Values estimated by a neural network for known or invented materials.

According to ML-HSE06 with spin–orbit coupling, the Al$_{0.1875}$In$_{0.8125}$As/In$_{0.5}$Al$_{0.125}$Ga$_{0.375}$As$_{0.125}$Sb$_{0.875}$ heterojunction, pseudomorphic on GaAs$_{0.75}$Sb$_{0.25}$(001) (remark: this method failed a lab check) has a VBO (In$_{0.8125}$Al$_{0.1875}$As − In$_{0.5}$Al$_{0.125}$Ga$_{0.375}$As$_{0.125}$Sb$_{0.875}$) of -0.93 eV.
According to ML-HSE06 with spin–orbit coupling, the Ga$_{0.1875}$In$_{0.8125}$As/aluminum antimonide heterojunction, pseudomorphic on ZnTe(110) (remark: this method failed a lab check) has a VBO (In$_{0.8125}$Ga$_{0.1875}$As − AlSb) of -0.27 eV.